Estimates for ideal, clean interfaces

HfSiO4(100)/TlErS2(0001) interface
functional: ML-r2SCAN+rVV10
W_sep: 0.2 J/m2